Values estimated by a neural network for real and hypothetical materials (not simulated directly):

Formula; Functional; Remark; Work of separation [J/m²]
trigonal Te(10-10) on top of BaBr2(100) (Pnnm); ML-r2SCAN+rVV10; this method failed a lab check; 0.18
rock-salt HoAs(100) on top of rhombohedral LaAlO3(10-14); ML-r2SCAN+rVV10; this method failed a lab check; 1.15
rhombohedral MgB9N(0001) on top of fluorite CaF2(111); ML-r2SCAN+rVV10; this method failed a lab check; 0.62
cubic AlAs(110) on top of cubic BaSe(100); ML-r2SCAN+rVV10; this method failed a lab check; 0.39
trigonal PtSe2(0001) on top of orthorhombic Ba2PdF6(111); ML-r2SCAN+rVV10; this method failed a lab check; 0.29
monoclinic AlWO4(20-1) on top of cubic PbSe(110), lattice match 3; ML-r2SCAN+rVV10; this method failed a lab check; 0.48
R32 Ni3S2(10-11) on P63mc CdSe(10-10); ML-r2SCAN+rVV10; this method failed a lab check; 0.63
tetragonal TiAlN2(110) [rock salt (100)] on top of tetragonal AgInS2(110); ML-r2SCAN+rVV10; this method failed a lab check; 1.10
cubic SiGe(110) on top of perovskite KMgH3(110); ML-r2SCAN+rVV10; this method failed a lab check; 1.62
hexagonal K3As(10-10) on top of fcc Au(111); ML-r2SCAN+rVV10; this method failed a lab check; 1.08
rhombohedral Al4C3(0001) on top of orthorhombic Ta3N5(110); ML-r2SCAN+rVV10; this method failed a lab check; 1.37
Pm-3m SmRh(111) on R-3m CaUO4(01-12); ML-r2SCAN+rVV10; this method failed a lab check; 1.90
I4/mmm BaO2(001) on Cmcm V2B3(111), fit 2; ML-r2SCAN+rVV10; this method failed a lab check; 3.03
tetragonal Ba2HfS4(001) on top of rhombohedral ZnSnF6(01-12); ML-r2SCAN+rVV10; this method failed a lab check; 0.65
cubic SrZrO3(110) on top of tetragonal CdZnTe2(100) [zincblende (110)], lattice match 2; ML-r2SCAN+rVV10; this method failed a lab check; 0.73
cubic MgAl2O4(110) on top of trigonal SiO2(10-11), lattice match 2; ML-r2SCAN+rVV10; this method failed a lab check; 3.25
cubic ThN(111) on top of tetragonal ZnF2(100); ML-r2SCAN+rVV10; this method failed a lab check; 3.16
C2/c Nb2O5(100) on P-3m1 HfTe2(0001); ML-r2SCAN+rVV10; this method failed a lab check; 0.29
cubic TiN(100) on top of cubic Ag2O(100); ML-r2SCAN+rVV10; this method failed a lab check; 2.66
C2/m Y2Si2O7(010) on Fm-3m MgO(100); ML-r2SCAN+rVV10; this method failed a lab check; 1.11
I-42d CuAlSe2(103) on Pnma Ca2GeO4(101); ML-r2SCAN+rVV10; this method failed a lab check; 1.28
Pm-3m FeNi3(110) on Fm-3m Al(110); ML-r2SCAN+rVV10; this method failed a lab check; 4.44
cubic NiAl(110) on top of SrPtO3(010) (Cmcm); ML-r2SCAN+rVV10; this method failed a lab check; 2.93
orthorhombic TaVO5(010) on top of cubic Si(111), lattice match 2; ML-r2SCAN+rVV10; this method failed a lab check; 1.72
cubic LiZn(100) on top of ferroelectric orthorhombic HfO2(110), lattice match 2; ML-r2SCAN+rVV10; this method failed a lab check; 1.55
monoclinic Ni3Sn4(100) on top of tetragonal Na3PaF8(110); ML-r2SCAN+rVV10; this method failed a lab check; 0.62
cubic VH2(111) on top of tetragonal ZnSiAs2(101); ML-r2SCAN+rVV10; this method failed a lab check; 0.77
rhombohedral KErTe2(0001) on top of orthorhombic Ca2Si(001); ML-r2SCAN+rVV10; this method failed a lab check; 0.53
cubic ScAs(100) on top of orthorhombic BaTiO3(100); ML-r2SCAN+rVV10; this method failed a lab check; 1.36
fcc Cu(111) on top of trigonal Si3N4(10-10); ML-r2SCAN+rVV10; this method failed a lab check; 2.02
Pm-3m CoGa(110) on Pm-3m YF3(110); ML-r2SCAN+rVV10; this method failed a lab check; 0.51
monoclinic NbSb2(10-1) on top of orthorhombic perovskite NaMgF3(010); ML-r2SCAN+rVV10; this method failed a lab check; 0.30